# Estimates from a network trained on simulations for real and hypothetical materials

ML-r2SCAN with HSE06 band edges run on Pd3B on BeTe(001) (remark: this method failed a lab check) finished: electron barrier height = 1.86 eV
ML-r2SCAN with HSE06 band edges run on Cu3Se2 on Si(110), with segregated O (remark: this method failed a lab check) finished: electron barrier height = 0.46 eV
ML-r2SCAN with HSE06 band edges run on Ag on β-Ga2O3(001) (remark: this method failed a lab check) finished: electron barrier height = 1.27 eV
ML-r2SCAN with HSE06 band edges run on LaC2 on c-BN(110) (remark: this method failed a lab check) finished: electron barrier height = 1.99 eV
ML-r2SCAN with HSE06 band edges run on VSi2 on ZnO(10-10) (remark: this method failed a lab check) finished: electron barrier height = -0.15 eV
ML-r2SCAN with HSE06 band edges run on SrSi on diamond(110) (remark: this method failed a lab check) finished: electron barrier height = 3.91 eV
ML-r2SCAN with HSE06 band edges run on BaGe on CdTe(001) (remark: this method failed a lab check) finished: electron barrier height = -0.18 eV
ML-r2SCAN with HSE06 band edges run on IrGa on Ge(001) (remark: this method failed a lab check) finished: electron barrier height = 0.61 eV
ML-r2SCAN with HSE06 band edges run on Y2C on GaN(000-1) (remark: this method failed a lab check) finished: electron barrier height = 0.37 eV
ML-r2SCAN with HSE06 band edges run on Ni3Sb on β-Ga2O3(100) (remark: this method failed a lab check) finished: electron barrier height = 0.55 eV
ML-r2SCAN with HSE06 band edges run on CaMg2 on Si(001), with Ir segregated at the interface (remark: this method failed a lab check) finished: electron barrier height = 0.34 eV
ML-r2SCAN with HSE06 band edges run on CaMg2 on GaN(000-1) (remark: this method failed a lab check) finished: electron barrier height = 0.61 eV
ML-r2SCAN with HSE06 band edges run on Ni3Si on InGaAs2(001) (remark: this method failed a lab check) finished: electron barrier height = 0.02 eV
ML-r2SCAN with HSE06 band edges run on ScPd2Ga on β-Ga2O3(010) (remark: this method failed a lab check) finished: electron barrier height = 0.17 eV
ML-r2SCAN with HSE06 band edges run on NbSn2 on Si(110), with P segregated at the interface (remark: this method failed a lab check) finished: electron barrier height = 0.40 eV
ML-r2SCAN with HSE06 band edges run on PdSb on InAs(001) (remark: this method failed a lab check) finished: electron barrier height = -0.33 eV
ML-r2SCAN with HSE06 band edges run on PdSn4 on GaAs(110) (remark: this method failed a lab check) finished: electron barrier height = 0.77 eV
ML-r2SCAN with HSE06 band edges run on Ni3B on Ga2AsSb(001) (remark: this method failed a lab check) finished: electron barrier height = 0.18 eV
ML-r2SCAN with HSE06 band edges run on RhBi on GaN(0001) (remark: this method failed a lab check) finished: electron barrier height = 0.49 eV
ML-r2SCAN with HSE06 band edges run on InP3 on Ge(110) (remark: this method failed a lab check) finished: electron barrier height = 0.49 eV
ML-r2SCAN with HSE06 band edges run on Ta3Sn on AlN(0001) (remark: this method failed a lab check) finished: electron barrier height = 2.43 eV
ML-r2SCAN with HSE06 band edges run on MgEr on Ge(110) (remark: this method failed a lab check; 4f levels left out) finished: electron barrier height = 0.55 eV
ML-r2SCAN with HSE06 band edges run on ScCu on SiGe(110) (remark: this method failed a lab check) finished: electron barrier height = 0.47 eV
ML-r2SCAN with HSE06 band edges run on Ta5B6 on 3C-SiC(110) (remark: this method failed a lab check) finished: electron barrier height = 0.66 eV